A fitted model's guesses for known or invented materials (not simulated directly).

ML-r²SCAN run on Mg3Hf/a-ZrO2, with 7 O/nm² at the interface (remark: a learned potential made the glass) finished: unrelaxed Wad = 3.3 J m-2
ML-r²SCAN run on hexagonal Ti in P6/mmm, dilute solid solution of hafnium finished: solution enthalpy referenced to the pure solute element = 0.2 eV
ML-r2SCAN+rVV10 run on monoclinic In20Mg3Se32V in Cm finished: rigidity modulus = 15 GPa
ML-HSE06 run on orthorhombic BiCa2O6V in Cmc21, molybdenum substituting for vanadium (Mo_V) (remark: further charges may be stable) finished: trap level Et − Ev (+/0) = 2.9 eV
ML-RPBE run on Al3La2Sn in Fddd, (013) surface finished: nitrogen adsorption energy calculated with the RPBE functional = -1.4 eV
an ML model of a dielectric-dependent hybrid + spin-orbit coupling run on β-Al0.75In0.25GaO3/β-Al1.5In0.25Ga0.25O3 heterostructure on a (001) β-Ga2O3 substrate (remark: this method failed a lab check) finished: conduction band step from the first layer to the second layer = 0.4 eV
ML-PBEsol + spin-orbit coupling run on cubic CuHgZn in F-43m finished: room-temperature resistivity = 8 micro-ohm cm
ML-HSE06 run on trigonal Mg14N14Sr3Ti2 in P-3m1, phosphorus substituting for nitrogen (PN) (remark: further charges may be stable) finished: trap level Et − Ev (+/0) = 0.5 eV